Machine-learning estimates, not calculations

| Formula | Theory | Remark | Work per unit area to separate the interface into two free surfaces [J/m²] |
|---|---|---|---|
| F-43m AlSb(100) on Pa-3 RuTe2(100) | ML-predicted r2SCAN+rVV10 | - | 1.55 |
| film of tetragonal Sr₂ZnN₂(110) on tetragonal Sr₄P₂O(001) | ML-predicted r2SCAN+rVV10 | - | 1.05 |
| I4/mmm SrGa4(112) on P42/mnm RuO2(100) | ML-predicted r2SCAN+rVV10 | - | 1.92 |
| film of orthorhombic CoGe₂(110) on face-centered cubic Pd(110) | ML-predicted r2SCAN+rVV10 | - | 3.86 |
| film of tetragonal Nb₄O₅(201) on trigonal AgScSe₂(0001) | ML-predicted r2SCAN+rVV10 | this method failed a lab check: work of separation | 1.23 |
| film of tetragonal TiAl(110) on cubic CoAl(110) | ML-predicted r2SCAN+rVV10 | - | 3.63 |
| Pnnm PtGe2(110) on R32 Ni3S2(10-11) | ML-predicted r2SCAN+rVV10 | - | 1.48 |
| film of orthorhombic SrSnO₃(001) on tetragonal Ga₂AsP(100) [zincblende (110)] | ML-predicted r2SCAN+rVV10 | - | 1.48 |
| film of FeSi-type PdGa(100) on cubic HfW₂(100) | ML-predicted r2SCAN+rVV10 | - | 3.69 |
| film of inverse perovskite Ti₃InN(110) on hexagonal Sr(101̄0) | ML-predicted r2SCAN+rVV10 | - | 1.94 |
| film of rhombohedral Ga₃PO₇(112̄0) on NaCl-type NaI(100) | ML-predicted r2SCAN+rVV10 | - | 1.03 |
| film of hexagonal Cd(0001) on tetragonal CuAl₂(101) | ML-predicted r2SCAN+rVV10 | - | 1.35 |
| I4/mmm SrGa4(101) on Fm-3m Ag(110) | ML-predicted r2SCAN+rVV10 | - | 1.87 |
| film of cubic Mo₃Ga(110) on cubic NaCl(110) | ML-predicted r2SCAN+rVV10 | this method failed a lab check: work of separation | 0.97 |
| film of orthorhombic HfSi₂(010) on hexagonal close-packed Lu(101̄0) | ML-predicted r2SCAN+rVV10 | - | 3.52 |
| film of cubic PbSe(100) on cubic KMgF₃(100) | ML-predicted r2SCAN+rVV10 | - | 0.37 |
| film of anti-ThCr2Si2-type Gd₂BiO₂(103) on fluorite-type PtIn₂(111) | ML-predicted r2SCAN+rVV10 | - | 0.96 |
| film of cubic Ba₂MgWO₆(100) on tetragonal InGaP₂(001) [zincblende (100)] | ML-predicted r2SCAN+rVV10 | - | 1.54 |
| film of B1 LaBi(100) on trigonal CaMg₂N₂(0001) | ML-predicted r2SCAN+rVV10 | this method failed a lab check: work of separation | 0.82 |
| film of tetragonal Hf₂Si(001) on orthorhombic BaPd(010) | ML-predicted r2SCAN+rVV10 | - | 2.07 |
| film of face-centered cubic Rh(111) on hexagonal NiSb(101̄0) | ML-predicted r2SCAN+rVV10 | - | 2.59 |
| Fd-3m HfMo2(111) on Pm-3m MgAu(111) | ML-predicted r2SCAN+rVV10 | - | 3.17 |
| film of trigonal CaZn₂As₂(0001) on tetragonal Zr₃GeO₈(001) | ML-predicted r2SCAN+rVV10 | - | 0.79 |
| film of cubic TaC(100) on rhombohedral TlBiS₂(101̄1) | ML-predicted r2SCAN+rVV10 | this method failed a lab check: work of separation | 0.73 |